Estimates, from a fitted model

For each compound: ML-estimated static relative permittivity; ML-estimated band gap [eV]
Ca2TiO4 (space group Pnma) = 11.9, 4.74
CaPt3O4 = 14.3, 0.36
Cs3Co3Bi4Se12 = 16.8, 0.78
Ca4SbPO = 21.2, 1.61
NbTiAlO6 = 25.6, 3.45
NaTeNO = 8.1, 2.38
SrAl6Co3Ag3O16 = 11.4, 2.49
Ba3LaV3S12 = 13.6, 1.66